Estimates, from a fitted model

For each compound: ML-estimated compression modulus [GPa]; ML-estimated highest phonon frequency [wavenumbers]; ML-estimated thermal conductivity [W/(m K)]; ML-estimated Debye temperature θ_D [K]
Mn2ZrO4: 150, 673, 3.28, 480
Co0.83Mn0.17: 160, 284, 58, 450
Nb3In0.2156Ga0.3234Te4 (#176): 74, 280, 1.38, 220
Ta0.94Nb0.06: 200, 193, 51, 260
Zn0.76Ga0.24O: 140, 607, 21.0, 440
Ba2.76Sr0.24MoTaO8.5: 80, 902, 1.27, 330
Ru0.445Al0.445B2: 230, 971, 27.7, 770
Ca0.97Ti0.312Hf0.208Si1.5O5: 120, 1080, 2.71, 580